Surrogate-model predictions

| Formula | Symmetry | System | Functional | Result |
|---|---|---|---|---|
| hafnia | P2₁/c, No. 14 | interstitial vanadium diffusion, monoclinic, 3+ charge state | ML-r2SCAN | migration barrier 2.51 eV |
| 4H-SiC | - | B at a site normally held by Si with Bi occupying one C site as its nearest neighbour | ML-HSE06 | binding energy of the pair in charge state 0 2.07 eV |